At the ML-HSE06 on a learned potential's paths level, beryllium vacancy ($\mathrm{V_{Be}}$) diffusion in Be$_2$GeS$_4$ (No. 82) (ion charge: 1, path: the easiest) shows an E$_{mig}$ of 1.49 eV.

According to ML-DFT (r2SCAN), AlIn$_2$Sc$_3$ (No. 164) has a Drude plasma frequency of 3.29 eV.

At the ML-HSE06 with spin–orbit coupling level, an In$_{0.9375}$Ga$_{0.0625}$As$_{0.25}$P$_{0.75}$/In$_{0.8125}$Al$_{0.0625}$Ga$_{0.125}$As heterostructure on a (001) InAs substrate (remark: this method failed a lab check) shows a conduction band offset of the second layer with respect to the first layer of -0.26 eV.

At the ML-r2SCAN with HSE06 band edges level, the $\mathrm{F_{O}}$ defect in Ga$_2$BaSi$_2$O$_8$ (No. 15) (remark: further charges may be stable) shows a transition level ε(+/0) measured from the VBM of 4.32 eV.